Machine-learning estimates, not calculations

crystal; method; remark; interface separation energy [J/m^2]
tetragonal PdHg(101)/cubic YAg(100) interface; surrogate r2SCAN+rVV10; -; 3
orthorhombic NiGe(001)/orthorhombic CaBr₂(010) interface; surrogate r2SCAN+rVV10; this method failed a lab check: work of separation; 0.3